Estimates, from a fitted model

# ML-estimated high-frequency dielectric constant; ML-estimated bandgap [eV]
BaMgS2 (P4/nmm): 4.63, 3.8
Mn₂W₃O₈ (P6₃mc): 5.6, 1.7
Sr₄Mo₃Se₁₀ (I4/mmm): 8.9, 0.78
MgGeP₂: 8.2, 2.1
K₂Nd₈O₁₃: 4.06, 4.8
Sr7Y4S13: 5.0, 3.2
TmPCl₆: 3.20, 4.5
RbI0.01Br0.99 (Pm-3m): 2.35, 7.0